{"compound": "amorphous 52Ta2O5–37.4SiO2–10.6Al2O3 (mol%)", "method": "ML-r2SCAN", "remark": "a learned potential made the glass", "formation energy [eV atom⁻¹]": -2.94}
{"compound": "amorphous Ge31Se49S20", "method": "ML-r2SCAN+D3", "remark": "a learned potential made the glass", "formation energy [eV atom⁻¹]": -0.19}
{"compound": "amorphous Pt36As28S36", "method": "ML-r2SCAN+D3", "remark": "a learned potential made the glass", "formation energy [eV atom⁻¹]": -0.78}
{"compound": "amorphous Ge31Si3Sb5S51Se10", "method": "ML-r2SCAN+D3", "remark": "a learned potential made the glass", "formation energy [eV atom⁻¹]": -0.26}